Estimates, from a fitted model

For each compound: ML-estimated Debye temperature [kelvin]; ML-estimated melting point [K]
YAg2 is 254 1400
ErAl4S2Ir is 354 1700
Rh0.91Te1.25Bi0.75 is 228 1300
LaOs4Gd12 is 174 1400
Sn3ZrFe4 is 342 1500
Ca0.67Sr0.33Pd3P is 232 1400
YTiSn is 291 2000
PrAgBi is 195 1500
P-3m1 EuGe2Rh2 is 252 1600
La2B is 205 1300
GeTePbSe is 154 880
CuPt2 is 289 1600
Au3Ge5Si6 is 303 840
Al2Ag2SnS5 is 233 1100
EuRh2Ga2 is 235 1500
EuCu9Si4 is 357 1300
CsDyO2 is 299 2000
Ca7B14Ir20 is 384 2300
La5Zn2O12 is 364 1900
CSe is 123 310
Mo0.87Fe0.13 is 437 2200
TbRuSi is 310 2000
Ho12TiAl3Ni3Rh3 is 223 1200
Ti3In0.09Bi0.91 is 230 1600